| compound | theory | remark | mass density [g/cm3] |
|---|---|---|---|
| non-crystalline Ta0.56Nb0.25Ti0.19O2.41 | ML-r2SCAN+rVV10 | a learned potential made the glass | 6.11 |
| non-crystalline Y0.55Al0.35Hf0.1O1.55 | ML-r2SCAN+rVV10 | a learned potential made the glass | 5.07 |
| non-crystalline Al0.38Te0.17S0.45 | ML-r2SCAN+rVV10 | a learned potential made the glass | 3.34 |
| non-crystalline B0.58Al0.36Na0.06O1.44 | ML-r2SCAN+rVV10 | a learned potential made the glass | 2.27 |
| amorphous Ge18As12Se70 | ML-r2SCAN+rVV10 | a learned potential made the glass | 4.20 |
| non-crystalline Zr0.75Ti0.25O2 | ML-r2SCAN+rVV10 | a learned potential made the glass | 5.17 |
| amorphous Ni40Cu40N16Si4 | ML-r²SCAN | a learned potential made the glass | 7.79 |
| non-crystalline Hf0.73Zr0.17Bi0.1O1.95 | ML-r2SCAN+rVV10 | a learned potential made the glass | 8.78 |
| amorphous La66Ni19Hf11Al4 oxide | ML-r2SCAN+rVV10 | a learned potential made the glass | 6.51 |
| non-crystalline aluminum boron oxynitride (B/(Al+B) = 0.25, N/(N+O) = 0.77) | ML-r2SCAN+rVV10 | a learned potential made the glass | 2.93 |
| amorphous Sb53Ge8S33Te6 | ML-r2SCAN+rVV10 | a learned potential made the glass | 4.98 |
| a-Mo0.4W0.31B0.22P0.07 | ML-r²SCAN | a learned potential made the glass | 12.27 |